Estimated by a model fitted to DFT

- orthorhombic MoGe2(001)/tetragonal MoO2(100): ML-estimated r2SCAN+rVV10 interface separation energy 1.69 J m⁻²